All results below come from a machine-learned surrogate that estimates what the named method would give; none is a calculation or measurement. Some random noise has been added.

The short answer is that the ML-predicted r2SCAN relaxed film-substrate work of separation for an overlayer of Nb (110) on ZrO2 (101) (tetragonal zirconia type) with fluorine at 0.22 monolayer coverage at the buried interface (remark: not checked against measurements) is 1.2 J/m².
Evaluating the work of separation (relaxed separated slabs minus the joined interface, per unit area, with the impurity on its preferred side) for a film of CuPd (110) on rock salt-type VN (001) with a sheet density of 6.6e14 oxygen atoms per cm² at the interface (remark: this method has passed no lab check, and failed one on pairs that react) with ML-predicted r2SCAN+rVV10 gives 1.1 J/m².
The value we adopt for the ML-predicted r2SCAN+rVV10 relaxed work of separation (cost per unit area of detaching the film, with the impurity on the more favourable face) of a layer of Pt (111) on a substrate of andalusite-type Al2SiO5 (101) with 13.3 titanium atoms per square nanometre sandwiched between them (remark: this method failed a lab check: a work of adhesion's change between two substrates) is 1.3 J/m².
ML-predicted r2SCAN work of separation (relaxed separated slabs minus the joined interface, per unit area, with the impurity on its preferred side) for the Au (111)-on-bixbyite-type Sc2O3 (110) interface carrying 9.5 oxygen atoms per square nanometre (remark: not checked against measurements): 1.06 J/m².
Our ML-predicted r2SCAN+rVV10 estimate of the interfacial work of separation (both surfaces relaxed, impurity retained by the one that binds it more strongly) for B-terminated aluminium diboride-type MgB2 (0001) covered first with 2.0 atoms of phosphorus per square nanometre and then with TiN (001) (remark: this method has passed no lab check, and failed one on pairs that react) is 1.6 J/m².
The ML-predicted r2SCAN relaxed separation energy per unit area for Sn (100) in contact with anti-anatase-type Mo2N (101) across an interface containing an amount of sulfur equivalent to 1/4 ML (remark: not checked against measurements) is 0.83 J/m².
